Crystal  Symmetry  Method  Average interband ε₂ between 800 and 2500 nm
cubic Sr6Ge2ON  Fm-3m  ML-r²SCAN+rVV10  3.1